It is known that AuCsCl₄ has an ML-estimated ΔH_f of -1.13 eV/atom.
Panel (b): tetragonal ReDy₂O₅ (No. 85), room-temperature ML-estimated enthalpy of formation from the elements -3.1 eV atom⁻¹.
One useful number: Al₁₃Ta has an ML-estimated formation enthalpy of 0.03 eV/atom.
Figure 3. Structure of TaNa₄P₃, whose ML-estimated energy of formation is -0.53 eV/atom.
pretty sure the ML-estimated enthalpy of formation of MnSn₃ is -0.05 eV/atom
entry: AlSi | ML-estimated formation enthalpy per atom | 0.01 eV/atom
Table 1. Selected properties of Yb3Hg2. ML-estimated formation enthalpy: -0.46 eV/atom
Update: Lu2STe2 ML-estimated formation enthalpy is -1.69 eV/atom.
# ML-estimated ΔH_f of B2O5Si: -2.87 eV/atom
- La₃Eu₄Br₃O₉: ML-estimated formation energy ~ -3.37 eV/atom
At 300 K, SbF5 has an ML-estimated formation energy of -2.24 eV/atom.
Mn₃TaO₄ displays an ML-estimated enthalpy of formation ΔH_f of -1.98 eV per atom.